Machine-learning estimates

formula & space group & case & functional & result \\
\hline
triclinic Ge$_{5}$TeWSe$_{4}$O$_{7}$ & P1 & absolute temperature 300 K & ML-r2SCAN & phonon thermal conductivity of the isotopically pure crystal 2.47 W/m·K \\
triclinic CsSeS$_{3}$ & P1 & absolute temperature 300 K & ML-r2SCAN & phonon thermal conductivity of the isotopically pure crystal 0.39 W/m·K \\
monoclinic AuIr(SO$_{4}$)$_{2}$ & C2/m & absolute temperature 300 K & ML-r2SCAN & phonon thermal conductivity of the isotopically pure crystal 2.46 W/m·K \\
tetragonal AgGa$_{5}$Se$_{4}$S$_{4}$ & P$\bar{4}$2m & - & ML-r2SCAN+rVV10 & directionally averaged lattice thermal conductivity κ$_{l}$ at 300 K for a monoisotopic composition (Peierls–Boltzmann equation, r2SCAN) 3.03 W/m·K \\
orthorhombic ordered LiCd$_{0.5}$Zn$_{0.5}$InAsP & Fmm2 & temperature: 300 & ML-r2SCAN & directionally averaged lattice thermal conductivity κ$_{l}$ at 300 K for a monoisotopic composition (Peierls–Boltzmann equation, r2SCAN) 4.5 W/m·K \\
hexagonal SrCdOSe & P6$_{3}$mc & absolute temperature 300 K & ML-r2SCAN & phonon thermal conductivity of the isotopically pure crystal 3.5 W/m·K \\
cubic ScAuSi & F$\bar{4}$3m & - & ML-r2SCAN+rVV10 & directionally averaged lattice thermal conductivity κ$_{l}$ at 300 K for a monoisotopic composition (Peierls–Boltzmann equation, r2SCAN) 15.6 W/m·K \\
monoclinic Ba$_{3}$CuU$_{2}$S$_{9}$ & Cm & - & ML-r2SCAN & directionally averaged lattice thermal conductivity κ$_{l}$ at 300 K for a monoisotopic composition (Peierls–Boltzmann equation, r2SCAN) 0.93 W/m·K \\
monoclinic Na$_{12}$NdMoBr$_{13}$Cl$_{2}$ & C2/c & - & ML-r2SCAN+rVV10 & directionally averaged lattice thermal conductivity κ$_{l}$ at 300 K for a monoisotopic composition (Peierls–Boltzmann equation, r2SCAN) 0.67 W/m·K \\
SrLaH7Rh & P-1 & at 300 K & ML-r2SCAN & phonon thermal conductivity of the isotopically pure crystal 3.22 W/m·K \\
trigonal AlSCl & P$\bar{3}$m1 & absolute temperature 300 K & ML-r2SCAN & phonon thermal conductivity of the isotopically pure crystal 7.3 W/m·K \\
trigonal AlPaTiO$_{6}$ & P$\bar{3}$1c & temperature: 300 & ML-r2SCAN & directionally averaged lattice thermal conductivity κ$_{l}$ at 300 K for a monoisotopic composition (Peierls–Boltzmann equation, r2SCAN) 6.2 W/m·K \\
orthorhombic CsCeTi$_{3}$SiO$_{10}$ & Cmcm & absolute temperature 300 K & ML-r2SCAN+U & phonon thermal conductivity of the isotopically pure crystal 3.17 W/m·K \\
trigonal BaZn$_{2}$P$_{2}$ & P$\bar{3}$m1 & - & ML-r2SCAN+rVV10 & directionally averaged lattice thermal conductivity κ$_{l}$ at 300 K for a monoisotopic composition (Peierls–Boltzmann equation, r2SCAN) 6.1 W/m·K \\
Ba2CaO3 & Fddd & - & ML-r2SCAN & directionally averaged lattice thermal conductivity κ$_{l}$ at 300 K for a monoisotopic composition (Peierls–Boltzmann equation, r2SCAN) 1.97 W/m·K \\
FeInF6 & R-3 & at 300 K & ML-r2SCAN+U & phonon thermal conductivity of the isotopically pure crystal 5.4 W/m·K \\
monoclinic K$_{2}$MgGeTe$_{4}$ & P2$_{1}$ & - & ML-r2SCAN+rVV10 & directionally averaged lattice thermal conductivity κ$_{l}$ at 300 K for a monoisotopic composition (Peierls–Boltzmann equation, r2SCAN) 0.51 W/m·K \\
trigonal Ca$_{6}$N$_{3}$FBr$_{2}$ & P$\bar{3}$m1 & - & ML-r2SCAN & directionally averaged lattice thermal conductivity κ$_{l}$ at 300 K for a monoisotopic composition (Peierls–Boltzmann equation, r2SCAN) 4.3 W/m·K \\
tetragonal Fe$_{2}$MoO$_{6}$ & P4$_{2}$/mnm & absolute temperature 300 K & ML-r2SCAN+U & phonon thermal conductivity of the isotopically pure crystal 5.1 W/m·K \\
monoclinic CsInWO$_{4}$BrCl & C2/m & temperature: 300 & ML-r2SCAN & directionally averaged lattice thermal conductivity κ$_{l}$ at 300 K for a monoisotopic composition (Peierls–Boltzmann equation, r2SCAN) 0.58 W/m·K \\
triclinic Ba$_{3}$Ge$_{2}$O$_{7}$ & P$\bar{1}$ & absolute temperature 300 K & ML-r2SCAN & phonon thermal conductivity of the isotopically pure crystal 1.13 W/m·K \\
monoclinic InGa$_{2}$N$_{3}$ & Cc & temperature: 300 & ML-r2SCAN & directionally averaged lattice thermal conductivity κ$_{l}$ at 300 K for a monoisotopic composition (Peierls–Boltzmann equation, r2SCAN) 71 W/m·K \\
AlIn2GaN4 & Pna21 & - & ML-r2SCAN & directionally averaged lattice thermal conductivity κ$_{l}$ at 300 K for a monoisotopic composition (Peierls–Boltzmann equation, r2SCAN) 53 W/m·K \\
monoclinic LaLuTe$_{3}$ & P2$_{1}$/m & absolute temperature 300 K & ML-r2SCAN+rVV10 & phonon thermal conductivity of the isotopically pure crystal 1.83 W/m·K \\